ML-r²SCAN+rVV10 gives NaK₂OI (P4/mmm) a mean electron mass of 0.3 electron masses. ML-r²SCAN predicts that paraelectric PbBi₂Ta₂O₉ has a mean electron mass of 0.4 electron masses. ML-r²SCAN+U gives BaZnVF₇ (P2₁/c) a mean electron mass of 48 electron masses. ML-r²SCAN+rVV10 gives K2Ag2SnTe4 (Fmm2) a mean electron mass of 0.3 electron masses. ML-r²SCAN+rVV10 predicts that Cs₂CuCdCl₆ (I4/mmm) has a mean electron mass of 4 electron masses. ML-r²SCAN gives DySnSbO6 (P312) a mean electron mass of 0.4 electron masses. ML-r²SCAN gives BeSe (F4̄3m) a mean electron mass of 0.4 electron masses. ML-r²SCAN predicts that BaCu(SO₄)₂ (P1̄) has a mean electron mass of 29 electron masses. ML-r²SCAN+rVV10 gives Rb₂Sc₂PaS₆ (C2/m) a mean electron mass of 1.4 electron masses. ML-r²SCAN+rVV10 predicts that ordered Ba₁.₅Sr₁.₅AsTe₂ (P6̄2m) has a mean electron mass of 0.4 electron masses. ML-r²SCAN gives Y2CuO4 (I4/mmm) a mean electron mass of 0.8 electron masses. ML-r²SCAN predicts that Sr2SbF (P21/c) has a mean electron mass of 0.5 electron masses. ML-r²SCAN gives SrZrTiHgO₆ (P2₁) a mean electron mass of 0.8 electron masses. ML-r²SCAN+rVV10 predicts that Ge₈H₂₈C₉N₂O₇ (P2₁/c) has a mean electron mass of 1.0 electron masses. ML-r²SCAN+rVV10 gives Rb₈Na₂SnP₈ (Ibam) a mean electron mass of 1.4 electron masses. ML-r²SCAN gives AgBS₂ (R3̄m) a mean electron mass of 0.7 electron masses. ML-r²SCAN gives YZrO₂N (Ibca) a mean electron mass of 0.7 electron masses. ML-r²SCAN+rVV10 gives TeBr₄ (P2) a mean electron mass of 1.5 electron masses. ML-r²SCAN+U+rVV10 predicts that MnV₃Cl₈ (P3̄m1) has a mean electron mass of 5 electron masses. ML-r²SCAN+rVV10 predicts that Dy₁₀F₁₀BiBr₅N₂ (P1) has a mean electron mass of 2.1 electron masses. ML-r²SCAN predicts that Bi₂InNbO₇ (Imma) has a mean electron mass of 0.7 electron masses. ML-r²SCAN+rVV10 predicts that CsRa₂AgSn₂Au₂S₈ (C2) has a mean electron mass of 0.5 electron masses. ML-r²SCAN+rVV10 gives Ba2Er4Bi4Se11S3 (Pnma) a mean electron mass of 0.5 electron masses. ML-r²SCAN+rVV10 predicts that Ag2CdSiS4 (I-4) has a mean electron mass of 0.22 electron masses.